Estimated by a model fitted to DFT

Crystal & Space group & System & Functional & Remark & Result \\
\hline
zinc-blende GaAs & F-43m & single F interstitial immediately neighbouring the Be-on-Ga substitution & surrogate HSE06 & - & energy released by the reaction Be_Ga(-1) + F_i(+1) → Be_Ga–F_i(0) 0.7 eV \\
zinc-blende BN & - & nearest-neighbor pair of a sodium interstitial and aluminum at a boron site & ML-predicted HSE06 & shallow levels aren't counted & thermodynamic charge transition level (0/-1) from the valence band 5.78 eV \\
4H-SiC & - & Pd on C's site next to Sc on C's site & ML-HSE06 & shallow levels aren't counted & ε(+2/+1) − E_V 0.9 eV \\
YOF & - & interstitial W atoms with charge +4, rhombohedral & surrogate HSE06 & - & long-range migration barrier 1.89 eV \\
germanium & - & N interstitial beside a Cr interstitial & surrogate HSE06 & - & neutral complex dissociation energy 1.72 eV \\
zinc-blende InP & - & C on P's site next to Ca on In's site & surrogate HSE06 & shallow levels aren't counted & transition level above valence band (+1/-1) 0.01 eV \\
B1 MgO & - & complex of F substituting for O and the In-on-Mg substitution at nearest-neighbour separation & ML-estimated HSE06 & shallow levels aren't counted & +1/0 level below the conduction band minimum 0.81 eV \\
HfSiO4 & I41/amd & C on Si's site next to interstitial vanadium (V, which isn't a vacancy) & ML-estimated DFT-HSE06 & - & binding energy (positive if they attract) (C_Si(0) + vanadium_i(+3) → C_Si–vanadium_i(+3)) 1.95 eV \\
zinc-blende CdTe & - & complex of fluorine substituting for tellurium and an extra, interstitial nitrogen atom & estimated HSE06 & - & equilibrium binding energy at mid-gap 1.27 eV \\
bixbyite Y2O3 & - & Zr on Y's site next to interstitial Li & ML-HSE06 & - & fixed-charge binding energy for Zr_Y(+1) + Li_i(+1) → Zr_Y–Li_i(+2) -0.1 eV \\
garnet Y3Al5O12 & - & 0 state of diffusing Ge interstitials & ML-estimated HSE06 & - & migration barrier 0.63 eV \\
Si2N2O & Cmc21 & chromium migration by the interstitial mechanism, orthorhombic, charge 0 & estimated r2SCAN & - & long-range migration barrier 0.4 eV \\